The numbers that follow are not calculations or measurements: all are machine-learned estimates of what the specified method would give. Some random noise has been added.

What does estimated HSE06 give for the binding energy Eb (energy released on pairing) for neutral pair from neutral constituents of the Ag_Ge–Pd_Si complex in zinc-blende SiGe (long-range-ordered alloy)? about 0.71 eV.
For reference, the estimated HSE06 interstitial-to-cluster binding energy for the Mn_i defect held at the vacancy-dopant cluster B3V in diamond cubic Si (Fd-3m) (remark: all defects neutral) is 3.4 eV.
We consider one Ni atom in an interstitial position held at a vacancy whose nearest neighbours include two In in silicon (Si), for which the estimated HSE06 incremental binding energy (separate cluster and interstitial minus the combined complex, all neutral) is 1.9 eV.
Estimated HSE06 puts the pairing energy (neutral defects, > 0 is attractive) for a defect pair of a Cd-for-Ge substitution and a Co-for-Ge substitution in zinc-blende Si0.5Ge0.5 (chemically ordered alloy) at 0.4 eV.
If estimated HSE06 is used for α-germanium containing an extra B atom between lattice sites attached to a dopant-vacancy complex of composition Ga4V, the resulting trap binding energy (last interstitial only, all species neutral, positive if trapped) is about 4.5 eV.
Entry for an interstitial W atom trapped by a dopant-vacancy complex of composition NV in diamond cubic Si (Fd-3m): estimated HSE06 neutral-interstitial binding energy = about 3.2 eV.
With exchange and correlation described by estimated HSE06, the binding energy (neutral pair from neutral constituents, positive if bound) for B on Ge's site next to interstitial Al in diamond-cubic Ge (Fd-3m) is about 1.1 eV.
For a system consisting of a complex of a substitutional Na dopant and an interstitial vanadium atom in Ge (germanium), the estimated HSE06 binding energy (energy released on pairing) for neutral pair from neutral constituents is 2.6 eV.
If estimated HSE06 is used for a nearest-neighbor Al_i–Mn_i pair in α-Ge, the resulting binding energy (positive if they attract) (between neutral defects) is 1.8 eV.
Using estimated HSE06, we find that the total neutral-cluster binding energy for the Sn3TeV cluster in elemental silicon is 5.1 eV.
If estimated HSE06 is used for the Nb–Pt complex (NbSi–PtSi) in Si, the resulting binding energy (positive if they attract) (between neutral defects) is about 2.1 eV.
